# Machine-learning estimates for materials that may not exist (not simulated directly)

Si<sub>1−x</sub>Ge<sub>x</sub> (x = 0.6875)/Ge<sub>1−x</sub>Sn<sub>x</sub> (x = 0.09375) heterojunction, (001) orientation, at the in-plane lattice constant of Ge; ML-HSE06 with spin–orbit coupling (remark: this method failed a lab check); conduction band lineup (Ge<sub>0.90625</sub>Sn<sub>0.09375</sub> measured from Si<sub>0.3125</sub>Ge<sub>0.6875</sub>) 0.09 eV
Si<sub>4</sub>AsS<sub>7</sub> (Pc, #7), Si-on-As antisite (Si<sub>As</sub>), growth conditions giving the lowest defect formation energy; ML-r2SCAN with HSE06 band edges (remark: further charges may be stable); formation energy (E<sub>F</sub> = E<sub>g</sub>/2) 1.69 eV
Fd-3m ZrW<sub>2</sub>(111)/Fm-3m SrF<sub>2</sub>(111) stack; ML-r2SCAN+rVV10 with HSE06 band edges (remark: this method failed a lab check); Schottky barrier to the conduction band 2.18 eV
Pd<sub>4</sub>Cr<sub>3</sub>Zn<sub>2</sub> (C2/m, #12); ML-r²SCAN; bulk elastic modulus 142 GPa